Values estimated by a neural network for real and hypothetical materials (not first-principles results)

Calculations on melt-quenched amorphous Si0.43Al0.28Sc0.24Y0.05O1.565N0.1 with ML-r²SCAN (remark: a learned potential made the glass) yield a predicted gap with tail states of 3.81 eV.
With ML-HSE06 + spin-orbit coupling, we obtain for the Hg0.125Zn0.875Se0.3125Te0.6875–AlSb0.5625As0.4375 heterointerface, pseudomorphic on InP(001) (remark: this method failed a lab check) a hole barrier from the first layer into the second of -0.15 eV.
With an ML model of a learned potential, we obtain for amorphous S82Ta13Sc5 oxide a density of 3.41 g/cm³.
Calculations on Sc4As3Te in #47 with ML-r2SCAN+rVV10 yield a plasma frequency of 3.56 eV.